Predictions of a model fitted to DFT for possibly hypothetical materials

ML-HSE06 predicts that a (331)-oriented surface of MgZrN2 [Fd-3m] (from the bulk band edges) has an E_vac − E_VBM of 4.49 eV.
ML-r²SCAN+rVV10 gives a (010)-oriented surface of I13H14Cl2N2Pb [P2_1/m] (from the bulk band edges) an E_vac − E_VBM of 5.83 eV.